A fitted model's guesses for real and hypothetical materials.

With ML-DFT (r2SCAN), we obtain for the La3AgO5 (101) surface in #18 an ionization potential of 4.47 eV.
Calculations on amorphous Ta52Ti37Si11 oxide with ML-r²SCAN+rVV10 (remark: a learned potential made the glass) yield an E of 94 GPa.
Calculations on Cd2AsI in I-42d with ML-DFT (r2SCAN) yield a compression modulus of 32.6 GPa.
Calculations on interstitial H in Ba2Cu2S3 in C2/m with an ML model of the study of a defect (r²SCAN+rVV10, against HSE06's band edges) (remark: further charges may be stable) yield a defect formation energy at mid-gap under the most favorable growth conditions of 1.25 eV.
Calculations on amorphous Si94Sr6 oxide with ML-r²SCAN+rVV10 (remark: a learned potential made the glass) yield a mass density of 2.38 g/cm3.
Calculations on LiGaPuO5 in #15 with ML-DFT (r2SCAN) yield an effective mass (holes) of 5.1 mₑ.
Calculations on the InAs/In0.375Al0.625Sb interface, pseudomorphic on InAs(001) with ML-HSE06 + spin-orbit coupling (remark: this method failed a lab check) yield a VBO (InAs − In0.375Al0.625Sb) of -0.51 eV.
Calculations on the LiNbO3(11-20) (R3c)/HfO2(101) (P4_2/nmc) heterointerface with ML-r²SCAN+rVV10 with HSE06 band edges yield a VBO (LiNbO3 − HfO2) of -0.48 eV.
With ML-r²SCAN+rVV10, we obtain for SbO2Li5Cl6 in #15 an effective mass (holes) of 4.9 mₑ.
Calculations on a F substitutional on S in BaMg2AlS4 in #121 (in the growth environment that most promotes this defect) with ML-r²SCAN with HSE06 band edges (remark: further charges may be stable) yield an energy of defect formation with the Fermi level at the gap centre of 1.14 eV.
With ML-hybrid DFT (HSE06), we obtain for a Pr substitutional on K in KHfS2F in #11 (remark: further charges may be stable; 4f levels left out) a (+1/0) donor level above the valence band of 2.76 eV.
With ML-r²SCAN+rVV10, we obtain for the CuGaSe2(110) (I-42d)/AlP(100) (F-43m) interface (remark: this method failed a lab check) a W_sep of 1.33 J/m^2.